Estimates from a network trained on simulations for real and hypothetical materials (not first-principles results):

La$_{4}$CuAl$_{3}$O$_{12}$ (space group P$\bar{1}$, No. 2), v$_\text{O}$[0] defect, O-rich limit
functional: ML-r2SCAN
defect formation energy: 2.16 eV

Nb6HgBi (space group Cmcm), neutral Hg vacancy, Hg-rich
functional: ML-r2SCAN
defect formation energy: 1.68 eV

Gd$_{4}$O$_{5}$ (space group Immm, No. 71), v$_\text{O}$[0] defect, O-rich limit
functional: ML-r2SCAN
defect formation energy: 6.67 eV

B2O4Zn (space group Pc), neutral oxygen monovacancy (V_O), O-rich
functional: ML-r2SCAN
defect formation energy: 5.67 eV

Ta4VGeTeSe8 (space group Cmm2), neutral Ta vacancy, Ta-rich
functional: ML-r2SCAN
defect formation energy: 3.38 eV

NbVCo (space group Imma, No. 74), Va$_\text{V}$[0] defect, V-rich limit
functional: ML-r2SCAN
defect formation energy: 2.71 eV

KAg$_{7}$Rh$_{8}$S$_{16}$ (space group Cm, No. 8), v$_\text{S}$[0] defect, S-rich limit
functional: ML-r2SCAN+rVV10
defect formation energy: 2.04 eV

PtSiO$_{4}$ (space group I4$_{1}$md, No. 109), v$_\text{O}$[0] defect, O-rich limit
functional: ML-r2SCAN
defect formation energy: 2.85 eV

Y$_{3}$Ga$_{5}$O$_{12}$ (space group Ia$\bar{3}$d, No. 230), v$_\text{Ga}$[0] defect, Ga-rich limit
functional: ML-r2SCAN
defect formation energy: 9.13 eV

Na4HfO4 (space group P-1), neutral O vacancy, O-rich
functional: ML-r2SCAN
defect formation energy: 5.88 eV

BaLuMgZnAu$_{2}$ (space group C2, No. 5), v$_\text{Mg}$[0] defect, Mg-rich limit
functional: ML-r2SCAN
defect formation energy: 1.18 eV

CrSnTe$_{3}$ (space group R$\bar{3}$, No. 148), v$_\text{Sn}$[0] defect, Sn-rich limit
functional: ML-r2SCAN+rVV10
defect formation energy: 1.23 eV

BaCa$_{3}$IrPtO$_{7}$ (space group Pc, No. 7), v$_\text{O}$[0] defect, O-rich limit
functional: ML-r2SCAN+U
defect formation energy: 3.48 eV

ZrNiSb (space group P6$_{3}$/mmc, No. 194), v$_\text{Sb}$[0] defect, Sb-rich limit
functional: ML-r2SCAN
defect formation energy: 3.58 eV

CaLaPdGe$_{2}$ (space group C2/m, No. 12), v$_\text{La}$[0] defect, La-rich limit
functional: ML-r2SCAN
defect formation energy: 4.42 eV

Th$_{2}$PbTe (space group I4$_{1}$/amd, No. 141), v$_\text{Te}$[0] defect, Te-rich limit
functional: ML-r2SCAN+rVV10
defect formation energy: 4.30 eV